Machine-learning estimates, not calculations

formula & symmetry & case & theory & migration barrier [eV] \\
\hline
fcc elemental silver & - & diffusion of the H$_{Ag}$-V$_{Ag}$ complex & surrogate r2SCAN & 0.42 \\
zircon-type hafnium orthosilicate & - & interstitial vanadium diffusion, q=+5 & surrogate r2SCAN & 1.12 \\
rock salt magnesia & - & diffusion of the Se$_{O}$-V$_{O}$ complex, q=-2 & ML-estimated HSE06 & 5.15 \\
rhombohedral yttrium oxide fluoride & - & Be$_{i}$ migration, q=+2 & ML-estimated r2SCAN & 1.09 \\
zinc blende ZnTe & - & Ta$_{i}$ migration, q=-1 & ML-estimated r2SCAN & 1.36 \\
zinc blende ZnS & - & Ge$_{i}$ migration, q=+2 & ML-r2SCAN & 0.89 \\
HfZrO4 & Pc & Al migration by the interstitial mechanism, ordered ferroelectric, charge +1 & estimated r2SCAN & 1.98 \\
wurtzite zinc(II) oxide & - & Fe$_{i}$ migration, q=+1 & estimated r2SCAN & 0.46 \\
SiC & P63mc & Fe migration by the vacancy mechanism, 4H, on C's site, paired with a vacancy of C, charge -2 & ML-estimated HSE06 & 4.05 \\
θ-aluminium oxide & - & Ni$_{i}$ migration, q=+1 & estimated r2SCAN & 0.23 \\
SnO & P4/nmm & Pt migration by the interstitial mechanism, tetragonal, charge 0 & ML-predicted HSE06 & 0.98 \\
bixbyite indium sesquioxide & - & W$_{i}$ migration, q=+4 & ML-predicted HSE06 & 1.63 \\
orthorhombic yttrium trifluoride & - & Nb$_{i}$ migration, q=+5 & ML-estimated r2SCAN & 2.48 \\
α-quartz silicon dioxide & - & Br$_{i}$ migration, q=+1 & estimated r2SCAN & 0.56 \\
β-trisilicon tetranitride & - & Fe$_{i}$ migration, q=+2 & ML-HSE06 & 0.41 \\
zinc blende ZnSe & - & Ti$_{i}$ migration, q=+2 & ML-predicted HSE06 & 1.28 \\